{"compound": "glassy Te29.1Al5.1O65.8", "method": "ML-r2SCAN+rVV10", "remark": "a learned potential made the glass", "formation energy per atom [eV/atom]": -1.35}
{"compound": "1L-ZrS3 on an AuAl2(111) electrode", "method": "ML-r2SCAN+rVV10", "unrelaxed work of separation W_sep [J/m2]": 1.83}
{"compound": "Ca3CdSn2Hg2Se8", "space_group": "P21", "method": "ML-r2SCAN meta-GGA", "lattice contribution to the thermal conductivity at 300 K (directional average, single isotope per element, r2SCAN + BTE) [W/mK]": 0.47}
{"compound": "1L-MoSSe (S side down) on a TiSe2 electrode", "method": "ML-r2SCAN+rVV10", "unrelaxed work of separation W_sep [J/m2]": 0.28}